Estimated by a model fitted to DFT

At the ML-HSE06 level, a vacancy of C next to interstitial Mn in 4H-SiC (space group P63mc) shows a binding energy (positive if they attract) (Fermi level at mid-gap) of 3 eV.

At the ML-HSE06 level, the Cd-In pair (CdHf–InHf) in hafnia (space group Pca21) (remark: shallow levels aren't counted) shows a transition level above valence band (-1/-3) of 1.44 eV.